| Formula | Space group | Theory | Remark | top zone-centre optical mode [cm⁻¹] |
|---|---|---|---|---|
| Bi2B4O9 | Pbam | ML-r²SCAN | without LO-TO splitting | 1391 |
| Sn(OH)Cl | Pnma | ML-r²SCAN | without LO-TO splitting | 3775 |
| SrCu2(TeO3)2Br2 | P-3m1 | ML-r²SCAN | without LO-TO splitting | 784 |
| Ge7Mo9 | Pm | ML-r²SCAN | without LO-TO splitting | 315 |